Estimates, from a fitted model

Each compound, then its ML-estimated lattice constant [nm]
Cs1 O12 S2 Ta3 (P-3m1) is 0.523
Rh0.6Ga0.4BO3 (R-3c) is 0.494
O12 Se2 W3 (R-3) is 0.84
cerium monocarbide (CeC) (Im-3m) is 0.518
CeIn2P2 (I4/mmm) is 0.407
LuFe1.7Ni0.3Si2 (I4/mmm) is 0.391
F1 O1 Tm1 (P4/nmm) is 0.384
Ag4 Br13 Cs3 Tm2 (Pn-3) is 1.21